ML estimates for known or invented materials

We ran ML-r2SCAN on monoclinic GaGe2La2 (C2/m) and found that its lightness (L*) is 75.0.